# Estimates from a network trained on simulations

Zn2MgS3 (No. 36), Pr-for-Mg substitution (Pr_Mg)
functional: ML-HSE06
remark: further charges may be stable; 4f levels left out
transition level above valence band (+1/0): 3.44 eV

AuYSe2 (No. 40), F-for-Se substitution (F_Se)
functional: ML-DD-RSH-CAM
remark: further charges may be stable
transition level above valence band (+1/0): 1.34 eV